Estimated by a model fitted to DFT

At the surrogate r²SCAN+rVV10 level, Pt$_3$Si(11$\bar{1}$) (C2/m)/SnS$_2$(0001) (P$\bar{3}$m1) (remark: this method failed a lab check: work of separation) shows a W$_{sep}$ of 0.9 J/m2. At the surrogate r²SCAN+rVV10 level, Hf(10$\bar{1}$1) (P6$_3$/mmc)/Pd$_2$Ge(11$\bar{2}$1) (P$\bar{6}$2m) shows a W$_{sep}$ of 3.87 J/m2. According to surrogate r²SCAN+rVV10, CoAl(110) (Pm$\bar{3}$m)/Rb$_2$SnCl$_6$(110) (Fm$\bar{3}$m) (remark: this method failed a lab check: work of separation) has a W$_{sep}$ of 0.79 J/m2. At the surrogate r²SCAN+rVV10 level, Pd(110) (Fm$\bar{3}$m)/Bi$_2$Al$_4$O$_9$(001) (Pbam) (remark: this method failed a lab check: work of separation) shows a W$_{sep}$ of 0.96 J/m2.